Please note that all values here are machine-learned estimates of the indicated method's results, not actual calculations or measurements. Some random noise has been added.

The value we adopt for the ML-estimated DFT-HSE06 E_bind for neutral pair from neutral constituents (> 0 is attractive) of the O_i–H_S complex in 2H-WS2 (P63/mmc) is 3.1 eV.
The ML-estimated DFT-HSE06 functional places the pair binding energy (neutral pair from neutral constituents, isolated defects minus complex) for the H-F pair (H(O)–F(O)) in cassiterite (stannic oxide) at 1.1 eV.
Density functional theory with ML-estimated DFT-HSE06 puts the binding energy of the complex (neutral defects, > 0 is attractive) for N at the O position adjacent to the Cl interstitial in ceria (CeO₂) at 0.46 eV.
Using ML-estimated DFT-HSE06, we find that the binding energy (positive if they attract) (between neutral defects) for interstitial Cl next to interstitial Pd in Cu2O (Pn-3m) is 2.2 eV.
Modelling the hafnium–sulfur complex (Hf_Ti–S_i) in tetragonal SrTiO3 with ML-estimated DFT-HSE06, one finds that the binding energy (neutral defects, positive if bound) is about 0.8 eV.
For an interstitial hafnium atom next to a chromium dopant on a zirconium site in ZrSiO4 (I41/amd), ML-estimated DFT-HSE06 gives the pairing energy (neutral defects, positive means attraction) as about 7.4 eV.
The ML-estimated DFT-HSE06 number for the pair binding energy (positive means attraction) for neutral defects of Sc in an interstitial position paired with Ag on the Ti site in anatase (titanium dioxide) is 5.3 eV.
